Surrogate-model predictions for materials that may not exist (not simulated directly).

Within ML-RPBE, the (11-20) surface of TiNbAs2Pd11 (P-6m2) is found to have a DFT-RPBE adsorption energy E_ads of H of -0.4 eV.
lanthanum lutetium nitride (La3LuN4) (C2/c) was studied in ML-DFT-HSE06, where its estimated band-gap energy equals 0.8 eV.
Ta2Ni on BAs(001) was studied in ML-r2SCAN with HSE06 band edges (remark: this method failed a lab check), where its φ_Bn equals 1.2 eV.
RbHI2 (Pnnm) was studied in ML-r2SCANh (remark: without LO-TO splitting), where its highest-frequency Γ mode without LO–TO splitting equals 1062 cm⁻¹.
Within ML-DFT-r2SCAN, U4Li4K4Te3S9 (P3) is found to have an estimated band-gap energy of 0.4 eV.
Within ML-r2SCAN+U, potassium cobalt fluoride (KCoF3) (Pm-3m) is found to have a shear elastic modulus of 39 GPa.
Within ML-r2SCAN+rVV10, calcium gallium tin nitride (CaGa2SnN4) (I-42m) (temperature: 300) is found to have an isotopically pure average lattice thermal conductivity at room temperature (r2SCAN, BTE) of 25 W/mK.
the Pd-Pt-Au compound PdPt2Au (Cmmm) was studied in ML-DFT-r2SCAN, where its shear elastic modulus equals 55 GPa.
Within ML-DD-RSH-CAM, antisite Ag on the Se sublattice in sodium silver selenide (NaAgSe) (P4/nmm) (remark: further charges may be stable) is found to have an ε(0/+) − E_v of 1.4 eV.
Within ML-HSE06+SOC, AlAs0.75P0.25/Al0.8125Ga0.1875As on Ge(110) (remark: this method failed a lab check) is found to have an electron barrier from AlAs0.75P0.25 into Al0.8125Ga0.1875As of 0.2 eV.
Within ML-r2SCAN on a learned potential's paths, migration of the Zn vacancy in zinc nitride (Zn3N) (Pm-3m) (ion charge: 1, path: the easiest) is found to have a migration barrier E_m of 0.5 eV.
Sc3Hf6S9O4 (I-43d) was studied in ML-r2SCAN+rVV10, quasi-harmonic to first order, where its mean linear thermal expansion coefficient at room temperature from r2SCAN equals 10 ppm/K.
In0.4375Al0.375Ga0.1875P/Al0.375Ga0.625As0.75Sb0.25 on InP(110) was studied in ML-HSE06+SOC (remark: this method failed a lab check), where its hole barrier from In0.4375Al0.375Ga0.1875P into Al0.375Ga0.625As0.75Sb0.25 equals -0.6 eV.
strontium barium oxide (Sr2BaO3) (P3c1) was studied in ML-r2SCAN+rVV10, where its estimated band-gap energy equals 3.1 eV.
Ag3Mn3P4O16 (P1) was studied in ML-DFT-r2SCAN, where its high-frequency dielectric constant equals 4.1.
an In0.5Al0.5As0.4375P0.5625/In0.4375Ga0.5625As0.75Sb0.25 heterostructure grown on GaAs(001) was studied in ML-HSE06+SOC (remark: this method failed a lab check), where its electron barrier from In0.5Al0.5As0.4375P0.5625 into In0.4375Ga0.5625As0.75Sb0.25 equals -0.5 eV.